Machine-learning estimates, not calculations

When monoclinic CuAl(10-1)/cubic TaIr3(100) is calculated with estimated r2SCAN+rVV10, the work of separation is 5.31 J/m2.